Estimated by a model fitted to DFT

surrogate DFT (r2SCAN) gives Sc-vacancy-assisted migration of Sc-site Nb in bixbyite scandium sesquioxide (2- charge state) a migration barrier of 3.23 eV.
ML-DFT (r2SCAN) predicts that Be migration by the vacancy mechanism in TiO2 (P42/mnm) (rutile, on Ti's site, paired with a vacancy of Ti, charge -6) has a migration barrier of 1.42 eV.
estimated DFT (r2SCAN) predicts that migration of the Fe interstitial in wurtzite zinc monoxide (1+ charge state) has a migration barrier of 0.46 eV.
ML-hybrid DFT (HSE06) gives migration of the Ni interstitial in θ-aluminum(III) oxide (1+ charge state) a migration barrier of 0.16 eV.